Estimated by a model fitted to DFT

According to estimated HSE06 hybrid DFT, a tin–carbon defect pair (Sn_C–C_i) in 4H-SiC [P6_3mc] (remark: shallow levels aren't counted) has a (-1/-2) charge transition level above the VBM of 2.96 eV.
At the surrogate HSE06 hybrid DFT level, an arsenic–phosphorus defect pair (As_N–P_Ga) in GaN shows a binding energy E_b ((As_N–P_Ga)^0 from As_N^0 + P_Ga^0, isolated defects minus complex) of 1.09 eV.